Crystal & Space group & Method & C44 [GPa] \\
\hline
Eu3Y5Mo4Rh & R-3m & ML-r2SCAN & 24.7 \\
SrSb2F12 & P-1, triclinic & ML-r²SCAN+rVV10 & 17.7 \\
CrAgPd6 & P4/mmm, tetragonal & ML-r2SCAN & 75.7 \\
Mo2WTe6 & P6/mmm, hexagonal & ML-r²SCAN+rVV10 & 15.8 \\
LaPtZn & Pnma, orthorhombic & ML-r2SCAN & 30.8 \\
Ta2CrTe4S2 & C2/m & ML-r²SCAN+rVV10 & 25.4 \\
Mn3H & I4/mcm, tetragonal & ML-r2SCAN & 72.1 \\
MgNi8 & I4/mmm & ML-r2SCAN & 126.7 \\